Estimates, from a fitted model

# ML-estimated θ_D [K]; ML-estimated formation enthalpy [eV/atom]; ML-estimated melting point [K]; ML-estimated atomic volume [Å³ per atom]
Fe0.98Ru0.02 | 460 0.02 1699 11.89
Cu2Ni | 376 -0.01 1289 11.40
HfPAu | 260 -0.84 1710 17.21
Pr2B10Ru | 691 -0.55 2657 10.45
Pt5Ni2 | 289 -0.05 1732 13.99
Ba0.97Sr0.03Co2Sn9 (P6/mmm) | 222 -0.25 909 24.2
Hf3Pt | 198 -0.68 2147 19.81
Mo0.7W0.3S2 | 293 -0.96 1531 17.73